These calculated values have been blurred a little, so none is exact.

[approximate HSE06] The binding energy (positive if they attract) (Si_Hf(0) + v_O(0) → Si_Hf–v_O(0)) for Si on Hf's site next to a vacancy of O in HfSiO4 (I41/amd) is about 0.57 eV.
The short answer is that the approximate r²SCAN binding energy (positive if they attract) (B_Si(-1) + Mg_Si(-2) → B_Si–Mg_Si(-3)) for a B atom occupying a Si lattice site neighboring a Mg atom occupying a Si lattice site (B_Si–Mg_Si) in 4H-silicon carbide (remark: B_Si–Mg_Si can rearrange into a lower defect) is about -0.4 eV.
According to approximate HSE06, the binding energy (positive if they attract) (Fermi level at mid-gap) for an As-on-Ga antisite neighboring an In atom occupying a Ga lattice site (As_Ga–In_Ga) in gallium arsenide equals about -0.27 eV.
Approximate HSE06 binding energy (positive if they attract) (Fermi level at mid-gap) for a Mg atom occupying a Hf lattice site neighboring H at an interstitial site (Mg_Hf–H_i) in ferroelectric orthorhombic hafnium oxide: 0.7 eV.
